Values estimated by a neural network for materials that may not exist:

## cubic CuI (110)/cubic ZnS (110) junction
ML-r2SCAN+rVV10 results
remark: this method failed a lab check
interfacial work of separation: 0.36 J/m²

## Sc2O2S (0001)/ThO2 (110) junction
ML-r2SCAN+rVV10 results
remark: this method failed a lab check
interfacial work of separation: 1.20 J/m²

## CaHCl (001)/hexagonal MoS2 (0001) junction
ML-r2SCAN+rVV10 results
remark: this method failed a lab check
interfacial work of separation: 0.24 J/m²

## Fm-3m GeTe(110) on P63/mmc Er(10-10)
ML-r2SCAN+rVV10 results
remark: this method failed a lab check
interfacial work of separation: 2.67 J/m²

## TiO (201)/InPS4 (100) junction
ML-r2SCAN+rVV10 results
remark: this method failed a lab check
interfacial work of separation: 2.03 J/m²

## MgPd (100)/Cu2MgSiSe4 (110) junction
ML-r2SCAN+rVV10 results
remark: this method failed a lab check
interfacial work of separation: 1.32 J/m²

## CoSi2 (110)/NiSi (111) junction
ML-r2SCAN+rVV10 results
remark: this method failed a lab check
interfacial work of separation: 3.40 J/m²

## F-43m CdS(100) on Fddd BaAu2P4(011)
ML-r2SCAN+rVV10 results
remark: this method failed a lab check
interfacial work of separation: 1.00 J/m²

## FeRh (110)/TiB (101) junction
ML-r2SCAN+rVV10 results
remark: this method failed a lab check
interfacial work of separation: 4.46 J/m²

## Al (110)/NaCl (100) junction
ML-r2SCAN+rVV10 results
remark: this method failed a lab check
interfacial work of separation: 0.26 J/m²

## 1T'-MoTe2 (001)/MgB7 (011) junction
ML-r2SCAN+rVV10 results
remark: this method failed a lab check
interfacial work of separation: 0.79 J/m²

## Mo5Si3 (100)/InGaO3 (0001) junction, lattice match 2
ML-r2SCAN+rVV10 results
remark: this method failed a lab check
interfacial work of separation: 2.22 J/m²

## CrSBr (001)/ZnSe (100) junction
ML-r2SCAN+rVV10 results
remark: this method failed a lab check
interfacial work of separation: 0.24 J/m²

## BaMoO3 (110)/cubic CdS (110) junction
ML-r2SCAN+rVV10 results
remark: this method failed a lab check
interfacial work of separation: 1.10 J/m²

## ZnCN2 (110)/SrZnO2 (101) junction, lattice match 2
ML-r2SCAN+rVV10 results
remark: this method failed a lab check
interfacial work of separation: 0.94 J/m²

## Pm-3m YbPd(110) on Fm-3m CaF2(111)
ML-r2SCAN+rVV10 results
remark: this method failed a lab check
interfacial work of separation: 0.75 J/m²

## Hf2S (0001)/Zr2N2S (0001) junction
ML-r2SCAN+rVV10 results
remark: this method failed a lab check
interfacial work of separation: 3.61 J/m²

## Fm-3m Al(100) on I41/a CaZnF4(001)
ML-r2SCAN+rVV10 results
remark: this method failed a lab check
interfacial work of separation: 0.67 J/m²

## La2O2Te (103)/Ca2SnO4 (010) junction
ML-r2SCAN+rVV10 results
remark: this method failed a lab check
interfacial work of separation: 1.41 J/m²

## PrCd (100)/SrHg (100) junction
ML-r2SCAN+rVV10 results
remark: this method failed a lab check
interfacial work of separation: 1.99 J/m²

## SmRh (100)/SrCuAs (10-10) junction
ML-r2SCAN+rVV10 results
remark: this method failed a lab check
interfacial work of separation: 2.33 J/m²

## CuBS2 (101)/InGaN2 (010) [wurtzite (10-10)] junction
ML-r2SCAN+rVV10 results
remark: this method failed a lab check
interfacial work of separation: 1.46 J/m²

## AuSn (10-11)/LaBi (100) junction
ML-r2SCAN+rVV10 results
remark: this method failed a lab check
interfacial work of separation: 1.28 J/m²

## CdO (100)/Ca3GeO (121) junction
ML-r2SCAN+rVV10 results
remark: this method failed a lab check
interfacial work of separation: 1.38 J/m²

## F-43m GaP(110) on Fd-3m C(100)
ML-r2SCAN+rVV10 results
remark: this method failed a lab check
interfacial work of separation: 3.01 J/m²

## CaSe (100)/Sc2O2S (0001) junction
ML-r2SCAN+rVV10 results
remark: this method failed a lab check
interfacial work of separation: 0.48 J/m²

## BaNiF6 (10-10)/LuS (100) junction
ML-r2SCAN+rVV10 results
remark: this method failed a lab check
interfacial work of separation: 4.32 J/m²

## Fm-3m CaS(100) on Fd-3m Lu2Sn2O7(110)
ML-r2SCAN+rVV10 results
remark: this method failed a lab check
interfacial work of separation: 0.80 J/m²

## PbS (110)/MnPt (110) junction
ML-r2SCAN+rVV10 results
remark: this method failed a lab check
interfacial work of separation: 1.80 J/m²

## NaHoS2 (0001)/Cu3Au (100) junction
ML-r2SCAN+rVV10 results
remark: this method failed a lab check
interfacial work of separation: 0.67 J/m²

## SnWO4 (010)/Ba5Ta4O15 (0001) junction
ML-r2SCAN+rVV10 results
remark: this method failed a lab check
interfacial work of separation: 0.63 J/m²

## ScAl3N4 (010) [wurtzite (11-20)]/hexagonal GaN (10-10) junction
ML-r2SCAN+rVV10 results
remark: this method failed a lab check
interfacial work of separation: 3.28 J/m²